Estimates for ideal, clean interfaces

{"formula": "Tl(0001) coating on MgSiN₂(100) (β-NaFeO2 type)", "xc": "ML-predicted r²SCAN+rVV10", "remark": "this method failed its lab check", "ideal work of separation (W_sep) [J m⁻²]": 0.91}
{"formula": "P21/m HfSe3(001) on P63/mmc LaSeF(10-10)", "xc": "ML-predicted r²SCAN+rVV10", "separation work [J m⁻²]": 0.26}
{"formula": "tetragonal CuGaSe₂(110) on a cubic SiGe(110) substrate", "xc": "ML-predicted r²SCAN+rVV10", "separation work [J m⁻²]": 1.86}
{"formula": "cubic Ba₃SnO(111) on a hexagonal Pr(0001) substrate", "xc": "ML-predicted r²SCAN+rVV10", "separation work [J m⁻²]": 1.54}
{"formula": "Fe(110) coating on Sc-terminated ScB₂(0001) (aluminium diboride type)", "xc": "ML-predicted r²SCAN+rVV10", "remark": "this method has passed no lab check, and failed one on pairs that react", "ideal work of separation (W_sep) [J m⁻²]": 3.88}
{"formula": "Pm-3m MgAg(100) on Fm-3m KCl(100)", "xc": "ML-predicted r²SCAN+rVV10", "remark": "this method failed a lab check: work of separation", "separation work [J m⁻²]": 0.26}
{"formula": "Ag(111) coating on MgGa₂O₄(001) (spinel type)", "xc": "ML-predicted r²SCAN+rVV10", "remark": "this method failed a lab check: a work of adhesion's change between two substrates", "ideal work of separation (W_sep) [J m⁻²]": 0.64}
{"formula": "Ce(111) on Al2O3(100) (β-gallia structure)", "xc": "ML-predicted r²SCAN+rVV10", "remark": "this method failed a lab check: a work of adhesion's change between two substrates", "ideal work of separation (W_sep) [J m⁻²]": 1.03}
{"formula": "rhombohedral CrI₃(0001) on a hexagonal InN(101̄0) substrate", "xc": "ML-predicted r²SCAN+rVV10", "separation work [J m⁻²]": 0.42}
{"formula": "P63/mmc Re(0001) on Cmcm ScGe(001)", "xc": "ML-predicted r²SCAN+rVV10", "separation work [J m⁻²]": 3.23}
{"formula": "orthorhombic CaAg(001) on a cubic LuPd(110) substrate", "xc": "ML-predicted r²SCAN+rVV10", "separation work [J m⁻²]": 1.77}
{"formula": "B2 TiRe(111) on a B2 HoRh(110) substrate", "xc": "ML-predicted r²SCAN+rVV10", "separation work [J m⁻²]": 3.65}